Estimated by a model fitted to DFT

- baddeleyite-type HfO2, Ni at a Hf site next to a Ni_i interstitial: ML-estimated HSE06 pair binding energy (Ni_Hf(0) + Ni_i(+2) → Ni_Hf–Ni_i(+2)) 1.15 eV
- β-Ga2O3, complex of a single F interstitial and Zr substituting for Ga at nearest-neighbour separation: ML-estimated HSE06 binding energy of the neutral pair 3.81 eV
- silicon (Si), complex of vanadium in an interstitial position and Ni in an interstitial position: estimated HSE06 complex binding energy for (Ni_i–vanadium_i)²⁺ formed from Ni_i⁰ + vanadium_i²⁺ (energy released on pairing) 0.19 eV
- α-quartz SiO2, F at an O site beside Cu replacing a Si atom: estimated HSE06 stabilization energy of the pair in Cu_Si(0) + F_O(+1) → Cu_Si–F_O(+1) 1.8 eV
- 4H-SiC (P63mc), oxygen replacing a carbon atom beside substitutional fluorine on the carbon sublattice: estimated HSE06 neutral-state association energy 1.57 eV
- monoclinic ZrO2, Ga occupying one Zr site directly beside interstitial Cu: estimated HSE06 binding energy of the neutral pair 4.77 eV
- wurtzite AlN (P63mc), interstitial C next to interstitial vanadium (V, which isn't a vacancy): ML-HSE binding energy (positive if they attract) (C_i(-1) + vanadium_i(+1) → C_i–vanadium_i(0)) 3.19 eV